According to ML-r²SCAN, Zr dissolved in Ag at 400 K has a Gibbs free energy of grain boundary segregation of -0.19 eV.

According to ML-r2SCAN with HSE06 band edges, a Co atom occupying a Ba lattice site in BaGe₇As₁₀ [P1, #1] (remark: further charges may be stable) has a trap level Et − Ev (+1/0) of 0.04 eV.